crystal & theory & remark & Young's modulus [GPa] \\
\hline
non-crystalline Si₀.₅₈₄C₀.₄₁₆:H (11 at.% H, density 2.248 g/cm³) & ML-r2SCAN+rVV10 & a learned potential made the glass & 145 \\
non-crystalline Ge₂₉Na₈.₇O₆₂.₃ & ML-r2SCAN+rVV10 & a learned potential made the glass & 52 \\